Estimates, from a fitted model

For each compound: ML-estimated transverse sound velocity [km/s]; ML-estimated Debye temperature [K]
LuGeLi = 2.73, 330
Ba0.92Ni4Sb0.96Sn11.04 = 2.20, 250
BiCsS4Sn = 1.64, 170
Eu0.96K0.04Mn2As2 [P-3m1] = 2.42, 260
Cu2TiZnS2 = 2.77, 310
Mg2.99Y0.01Sb1.7Bi0.3 = 1.88, 210
K2BrF7 = 1.68, 220
Ru0.08Co0.92I2 = 1.32, 130
Fe4Si = 3.21, 460
Ca3.32Tm0.68Bi3 [I-43d] = 1.97, 190